Estimates for ideal, clean interfaces

When the X1 oxyorthosilicate-structured La2SiO5(−101)–RuAl(110) interface is calculated with estimated r²SCAN+rVV10 (remark: this method failed a lab check: a work of adhesion's change between two substrates), the W_sep is 1.21 J/m2.

We ran estimated r²SCAN+rVV10 on the ScVO4(101) [I41/amd]/MgV2O6(001) [C2/m] interface and found that its W_sep is 0.97 J/m2.

When the GaN(10-10) [P63mc]/KI(100) [Fm-3m] interface is calculated with estimated r²SCAN+rVV10, the W_sep is 0.69 J/m2.

When the Nb(100) [Im-3m]/CeO2(110) [Fm-3m] interface is calculated with estimated r²SCAN+rVV10 (remark: this method failed a lab check: work of separation), the W_sep is 2.76 J/m2.

When the Ta(100) [Im-3m]/Na(110) [Im-3m] interface is calculated with estimated r²SCAN+rVV10, the W_sep is 1.15 J/m2.

When the ThSe(100) [Fm-3m]/BaTe3(001) [P-421m] interface is calculated with estimated r²SCAN+rVV10 (remark: this method failed a lab check: work of separation), the W_sep is 1.12 J/m2.

When the TiSi2(001) [Fddd]/AuSn(10-11) [P63/mmc] interface is calculated with estimated r²SCAN+rVV10, the W_sep is 2.14 J/m2.

When the YB12(110) [Fm-3m]/BaZrO3(100) [Pm-3m] interface is calculated with estimated r²SCAN+rVV10 (remark: this method failed a lab check: work of separation), the W_sep is 1.8 J/m2.

We ran estimated r²SCAN+rVV10 on the LiCl(100) [Fm-3m]/Ca4Bi2O(001) [I4/mmm] interface and found that its W_sep is 0.35 J/m2.

When I4/mmm Hf3Te2(001) on P63/mmc Mg(0001) is calculated with estimated r²SCAN+rVV10, the W_sep is 0.49 J/m2.

When the PtSn2(110) [Fm-3m]/BaF2(110) [Fm-3m] interface is calculated with estimated r²SCAN+rVV10 (remark: this method failed a lab check: work of separation), the W_sep is 0.57 J/m2.

We ran estimated r²SCAN+rVV10 on the CrB-structured NbB(111)–Mg(0001) interface (remark: this method has passed no lab check, and failed one on pairs that react) and found that its W_sep is 2.52 J/m2.

When the CdF2(110) [Fm-3m]/Na2PtO2(011) [Immm] interface is calculated with estimated r²SCAN+rVV10, the W_sep is 1.08 J/m2.

When the TmTl(100) [Pm-3m]/SrCO3(101) [Pnma] interface is calculated with estimated r²SCAN+rVV10 (remark: this method failed a lab check: work of separation), the W_sep is 1.42 J/m2.

We ran estimated r²SCAN+rVV10 on the PdHg(111) [P4/mmm]/BaO(100) [Fm-3m] interface (remark: this method failed a lab check: work of separation) and found that its W_sep is 1.02 J/m2.

We ran estimated r²SCAN+rVV10 on Pm-3n Mo3Si(100) on Pm-3n V3Ge(111) and found that its W_sep is 4.8 J/m2.